# A fitted model's guesses for materials that may not exist

When Sb(0001) on BaWO4(001) (scheelite structure) is calculated with ML-r2SCAN+rVV10 (remark: this method failed a lab check), the work of separation is 0.27 J/m². When SrZr6Ge11 (I41/amd) is calculated with ML-r²SCAN, the phonon-limited resistivity at 300 K is 73 μΩ cm. We ran ML-r2SCAN+rVV10 on K12Zr8Fe3Pb16 (C2) and found that its shear modulus is 12.9 GPa. When Sr2MgY3 (Pmmn) is calculated with ML-r²SCAN, the predicted band gap is 0.00 eV. When a GaAs (110) [F-43m]/Nb2O5 (111) [C2/c] stack is calculated with ML-r2SCAN+rVV10 with HSE06 band edges, the valence offset (film less substrate) is 3.29 eV. When LaHfTaO6 (P21/m) is calculated with ML-r2SCAN+rVV10 (remark: without LO-TO splitting), the highest zone-center phonon is 821 cm⁻¹. We ran an ML model of a learned potential on amorphous Al0.67Si0.33O0.958N0.472 and found that its density is 2.88 g/cm³. We ran ML-HSE06 on Ba3Te2Br (C2/m) and found that its predicted band gap is 0.00 eV. When a neutral Mo vacancy defect in intermetallic Nb3MoRh4 (Pmmm) (Mo-rich conditions) is calculated with ML-r²SCAN, the formation energy is 2.05 eV. We ran ML-r2SCAN+rVV10 with HSE06 band edges on N substituting for Se in BaAg2SnSeS3 (P1) (remark: further charges may be stable) and found that its transition level above valence band (0/-1) is 0.00 eV. We ran ML-r2SCAN+U on the (010) surface of CaTa2O5(OH)2 (Amm2) (from the bulk band edges) and found that its ionization energy is 6.63 eV. We ran ML-r2SCAN+rVV10 on amorphous Sb30Ge11Sn39As20 (remark: a learned potential made the glass) and found that its Young's modulus is 41.5 GPa. When amorphous Al0.75Hf0.13Si0.12O0.65N0.65 is calculated with ML-r²SCAN (remark: a learned potential made the glass), the static dielectric constant is 11.1. When Y2AlAuO6 (P21/c) is calculated with ML-HSE06, the static dielectric constant is 15.8. We ran ML-r2SCAN+rVV10 on amorphous (SnO2)0.63(SiO2)0.37 (remark: a learned potential made the glass) and found that its formation energy is -2.13 eV/atom. When the (112) surface of barium molybdenum oxide BaMoO4 (I4_1/a) (from the bulk band edges) is calculated with ML-HSE06, the ionization energy is 8.21 eV. When intermetallic Ti3VRh2 (P4/mmm) is calculated with ML-r²SCAN, the shear modulus is 64 GPa. When CsKNa4Sb2Se4S4 (P1) is calculated with ML-r2SCAN+rVV10, the electron effective mass is 1.04 electron masses. We ran ML-r²SCAN on TlCuPdS2O8 (P1) and found that its electron effective mass is 12.5 electron masses. When the interface of CaZrO3 with AgTaxNb1−xO3 (x = 0.5) on a (001) SrTiO3 substrate is calculated with an ML model of a dielectric-dependent hybrid+SOC (remark: this method failed a lab check), the electron barrier from the first layer into the second is -2.46 eV. When W on Se's site in WSe2 (P63/mmc) (in the growth that favours it most) is calculated with ML-r2SCAN+rVV10 with HSE06 band edges (remark: further charges may be stable), the formation energy with Fermi level in mid gap is 5.43 eV. We ran ML-r2SCAN+rVV10 on Au(001) on Ta2C(01−12) (anti-CdI2 structure) (remark: this method failed a lab check) and found that its work of separation is 3.60 J/m². When intermetallic Pt4ZnPb3 (Pm) is calculated with ML-r²SCAN, the plasma frequency is 4.60 eV. When P4/mmm NbRu(110) on R-3 CaPdF6(01-12) is calculated with ML-r2SCAN+rVV10 with HSE06 band edges (remark: this method failed a lab check), the electron barrier is 1.04 eV. When Pd(001) on PbO(001) (litharge structure) is calculated with ML-r2SCAN+rVV10 with HSE06 band edges, the electron barrier is 0.94 eV. We ran ML-r²SCAN on intermetallic YScRuIn (P4mm) and found that its plasma frequency is 4.38 eV. When the zinc cobalt fluoride ZnCoF6 (P-1) is calculated with ML-r2SCAN+U, the shear modulus is 29.0 GPa. When V12WAl3 (Pmmm) is calculated with ML-r²SCAN, the bulk modulus is 171 GPa. We ran ML-r²SCAN on intermetallic Nb3Au5(01-12) (R-3m) and found that its surface energy is 1.63 J/m². We ran ML-r2SCAN with HSE06 band edges on Hf substituting for Dy in DyPS4 (I4_1/acd) (at the defect's most favorable μ limit) (remark: further charges may be stable) and found that its formation energy with Fermi level in mid gap is 0.77 eV. We ran ML-r²SCAN on Al5CrSi6Ni2 (Cmmm) and found that its plasma frequency is 3.24 eV. When the protactinium fluoride PaF5 (Cmc2_1) is calculated with ML-r²SCAN (remark: without LO-TO splitting), the highest zone-center phonon is 641 cm⁻¹.